Estimates for ideal, clean interfaces

Pm-3m TbMg(100) on C2/m NbAs2(001) was studied in ML-r²SCAN+rVV10, where its work of separation equals 3.6 J/m².
Within ML-r²SCAN+rVV10, InGaP2(100) (P-4m2) [zincblende (110)] covered by Sr2Nb5O9(001) (P4/mmm) (remark: this method failed a lab check: work of separation) is found to have a work of separation of 0.9 J/m².
Within ML-r²SCAN+rVV10, Si(100) (Fd-3m) covered by IrP3(110) (Im-3) is found to have a work of separation of 2.4 J/m².
ZrTe2(0001) (P-3m1) covered by Pt2Ge3(201) (Pnma) was studied in ML-r²SCAN+rVV10, where its work of separation equals 0.6 J/m².
Within ML-r²SCAN+rVV10, Pd2Si(10-10) (P-62m) covered by Ta3B2(110) (P4/mbm) is found to have a work of separation of 4.3 J/m².
W(110) on ZrSi2(001) (C49 structure) was studied in ML-r²SCAN+rVV10 (remark: this method has passed no lab check, and failed one on pairs that react), where its work of separation equals 4.1 J/m².
NiS(11-20) (R3m) covered by NiB(010) (Cmcm) was studied in ML-r²SCAN+rVV10, where its work of separation equals 1.7 J/m².
SrSn(001) (Cmcm) covered by TiTe2(0001) (P-3m1) was studied in ML-r²SCAN+rVV10, where its work of separation equals 0.7 J/m².
Within ML-r²SCAN+rVV10, Pn-3m SiC2N4(100) on C2/m CuNbO3(110) is found to have a work of separation of 2.1 J/m².
Within ML-r²SCAN+rVV10, Rb2SnCl6(100) (Fm-3m) covered by MnGa(001) (P4/mmm) (remark: this method failed a lab check: work of separation) is found to have a work of separation of 0.6 J/m².
Mg2Si(110) (Fm-3m) covered by Si3N4(10-10) (P31c) was studied in ML-r²SCAN+rVV10, where its work of separation equals 2 J/m².
ZrC(100) (Fm-3m) covered by Zr5Te4(110) (I4/m) was studied in ML-r²SCAN+rVV10, where its work of separation equals 1.2 J/m².